{"compound": "triclinic Sc4Zr4As3PO20", "space_group": "P-1", "method": "ML-r2SCAN", "mean electron effective mass [electron masses]": 4}
{"compound": "monoclinic Al2NiLiO4", "space_group": "C2/m", "method": "ML-r²SCAN+U", "mean electron effective mass [electron masses]": 2.3}
{"compound": "trigonal Cu2CaSe2", "space_group": "P-3m1", "method": "ML-HSE06 with spin-orbit coupling where it matters, over all directions", "mean electron effective mass [electron masses]": 0.17}
{"compound": "NiHfTaO6", "space_group": "P4/ncc", "method": "ML-r²SCAN+U", "mean electron effective mass [electron masses]": 2.8}
{"compound": "monoclinic BiDyK2Se4", "space_group": "P2/m", "method": "ML-r2SCAN", "mean electron effective mass [electron masses]": 0.4}
{"compound": "monoclinic YLaLi2Sr2S6", "space_group": "P21", "method": "ML-r2SCAN", "mean electron effective mass [electron masses]": 0.6}
{"compound": "tetragonal BaSiAs2", "space_group": "I-42d", "method": "ML-r2SCAN", "mean electron effective mass [electron masses]": 0.4}
{"compound": "Cs3Na(O2)4", "space_group": "I-42m", "method": "ML-r²SCAN+rVV10", "mean electron effective mass [electron masses]": 14}
{"compound": "orthorhombic AlAgK2P2", "space_group": "Ibam", "method": "ML-r2SCAN", "mean electron effective mass [electron masses]": 0.3}
{"compound": "triclinic SnIn5Be2Ba4BSe17", "space_group": "P-1", "method": "ML-r2SCAN", "mean electron effective mass [electron masses]": 0.7}
{"compound": "ZnGaON", "space_group": "Pmc21", "method": "ML-r2SCAN", "mean electron effective mass [electron masses]": 0.20}
{"compound": "trigonal IrAgK2Br6", "space_group": "P-3m1", "method": "ML-r²SCAN+rVV10", "mean electron effective mass [electron masses]": 0.8}
{"compound": "Ba5H7CdCl2N3O3", "space_group": "P-1", "method": "ML-r²SCAN+rVV10", "mean electron effective mass [electron masses]": 0.6}
{"compound": "NbPCl10", "space_group": "P-1", "method": "ML-r²SCAN+rVV10", "mean electron effective mass [electron masses]": 4}
{"compound": "trigonal IrLiCs2H6", "space_group": "P-3m1", "method": "ML-r2SCAN", "mean electron effective mass [electron masses]": 0.9}
{"compound": "monoclinic Si6H4N6", "space_group": "P21/c", "method": "ML-r²SCAN+rVV10", "mean electron effective mass [electron masses]": 1.6}